Task: estimate the ML-r2SCAN result for Na8Hf8O27 (R3m).
Answer: shear modulus 57 GPa